ML-r2SCAN+U predicts that RbBa2Nb2Cu2F15 [#4] has an electron band mass of 25.9 m₀.
ML-r2SCAN predicts that CaSc2F8 [I422] has an electron band mass of 8.3 m₀.
ML-r2SCAN+rVV10 predicts that CsCeSe2 [P4/mmm] has an electron band mass of 10.1 m₀.
ML-r2SCAN+rVV10 gives Cs6BaGeAs2Se10 [#62] an electron band mass of 1.84 m₀.
ML-r2SCAN+rVV10 predicts that K3Np2PuSe6 [#12] has an electron band mass of 8.8 m₀.
ML-r2SCAN gives Ba7CdTa32O88 [#149] an electron band mass of 2.21 m₀.
ML-r2SCAN+U predicts that PbZnCoF6 [#2] has an electron band mass of 5.9 m₀.
ML-r2SCAN+rVV10 gives CsRbSiOSeS [#12] an electron band mass of 0.41 m₀.
ML-r2SCAN predicts that RbAcTa2O7 [#123] has an electron band mass of 0.51 m₀.
ML-r2SCAN+rVV10 predicts that C12H13N5O5 [#4] has an electron band mass of 9.7 m₀.
ML-r2SCAN+U predicts that MnGeF6 [P21/c] has an electron band mass of 0.61 m₀.
ML-r2SCAN+rVV10 gives Ba2S3 [C2/c] an electron band mass of 0.63 m₀.
ML-r2SCAN gives CsPbH3 [R3m] an electron band mass of 0.34 m₀.
ML-r2SCAN gives K3Rh2NpS6 [#9] an electron band mass of 2.43 m₀.
ML-r2SCAN gives Ba2Ag2MgO2Se2 [#139] an electron band mass of 0.242 m₀.
ML-r2SCAN predicts that LaNbSe4 [I41/a] has an electron band mass of 1.46 m₀.
ML-r2SCAN+rVV10 gives Tl4I3F [Immm] an electron band mass of 0.34 m₀.
ML-r2SCAN+rVV10 predicts that Pb10H24Ga2I6P2 [#2] has an electron band mass of 0.53 m₀.
ML-r2SCAN gives Ca2Mn3O8 [#166] an electron band mass of 1.90 m₀.
ML-r2SCAN+U predicts that Mg5Al3Co3Ni2P4O26 [#15] has an electron band mass of 23.7 m₀.
ML-r2SCAN+U predicts that Mg2MnSbO6 [#11] has an electron band mass of 1.95 m₀.
ML-r2SCAN+U gives ZnAlCrO4 [P21] an electron band mass of 2.05 m₀.
ML-r2SCAN gives CaZrO3 [R-3] an electron band mass of 2.71 m₀.
ML-r2SCAN+rVV10 gives CaBeSn2As4 [#2] an electron band mass of 0.30 m₀.
ML-r2SCAN predicts that SrZnAlF7 [#14] has an electron band mass of 0.57 m₀.
ML-r2SCAN predicts that Sr2SnS3H2 [#62] has an electron band mass of 0.70 m₀.
ML-r2SCAN+rVV10 predicts that GaCuBiClF14 [#164] has an electron band mass of 5.5 m₀.
ML-r2SCAN+rVV10 predicts that NaEuZrO4 [#57] has an electron band mass of 15.0 m₀.
ML-r2SCAN predicts that VSe [P63/mmc] has an electron band mass of 1.73 m₀.
ML-r2SCAN gives Gd3Mg2Sb3O14 [#119] an electron band mass of 0.42 m₀.
ML-r2SCAN predicts that Ho6TcO12 [#148] has an electron band mass of 4.6 m₀.
ML-r2SCAN+rVV10 predicts that RbBiIn2Br6 [#146] has an electron band mass of 1.52 m₀.